Surrogate-model predictions

Q: What does ML-estimated r2SCAN+rVV10 give for an Al (111)/cubic CuI (110) junction (remark: this method failed a lab check: work of separation)?
A: The work of separation is 0.7 J/m2.

Q: What does ML-estimated r2SCAN+rVV10 give for a Gd2BiO2 (101)/TeO2 (100) junction (remark: this method failed a lab check: work of separation)?
A: The work of separation is 1.3 J/m2.

Task: estimate the ML-estimated r2SCAN+rVV10 result for a La2Sn2O7 (100)/CdO (100) junction.
Answer: work of separation 1.1 J/m2

Q: What does ML-estimated r2SCAN+rVV10 give for a Cu2ZnGeSe4 (001)/CaZrO3 (010) junction?
A: The work of separation is 0.9 J/m2.

Task: estimate the ML-estimated r2SCAN+rVV10 result for Zn(0001) on Na2O(111) (antifluorite structure) (remark: this method failed a lab check: a work of adhesion's change between two substrates).
Answer: work of separation 0.6 J/m2

Task: estimate the ML-estimated r2SCAN+rVV10 result for a CoCr2O4 (110)/Ge (110) junction.
Answer: work of separation 1.6 J/m2

Q: What does ML-estimated r2SCAN+rVV10 give for Ru(0001) on B-ended AlB2(0001) (aluminium diboride structure) (remark: this method has passed no lab check, and failed one on pairs that react)?
A: The work of separation is 4.3 J/m2.

Q: What does ML-estimated r2SCAN+rVV10 give for a CuTe (001)/Cd (10-11) junction?
A: The work of separation is 0.6 J/m2.

Task: estimate the ML-estimated r2SCAN+rVV10 result for a HfRu (110)/K2O (110) junction (remark: this method failed a lab check: work of separation).
Answer: work of separation 2 J/m2